Estimated by a model fitted to DFT

Compound & Symmetry & Case & Functional & Result \\
\hline
zincite (ZnO) & - & nearest-neighbor pair of interstitial Ni and a N atom occupying an O site & surrogate HSE06 & energy gain upon N_O(0) + Ni_i(+2) → N_O–Ni_i(+2) 0.49 eV \\
Hf0.5Zr0.5O2 in hafnia's polar orthorhombic form, with Hf and Zr in alternate (001) planes & - & complex of Ca replacing a Zr atom and Y on the Hf site & ML-estimated HSE06 & association energy for Ca_Zr(-2) + Y_Hf(-1) → Ca_Zr–Y_Hf(-3) -0.28 eV \\
wurtzite GaN & - & C on the N sublattice next to an extra N atom between lattice sites & ML-predicted HSE06 & pair binding energy at total charge +2 3.02 eV \\
wurtzite AlN & P63mc & scandium on the aluminum site beside sodium substituting for aluminum & ML-estimated HSE06 & binding energy (positive if they attract) (Na_Al(+1) + Sc_Al(0) → Na_Al–Sc_Al(+1)) 0.05 eV \\